# Properties predicted by machine learning for known or invented materials (not calculations)

We ran ML-r2SCAN with HSE06 band edges on C on O's site in AgPO3 in R3c (remark: further charges may be stable) and found that its (-/0) thermodynamic transition level above the valence band edge is 2.27 eV.

We ran ML-DD-RSH-CAM on N on S's site in HgAlNS in R3m (remark: further charges may be stable) and found that its (-/0) thermodynamic transition level above the valence band edge is 0.75 eV.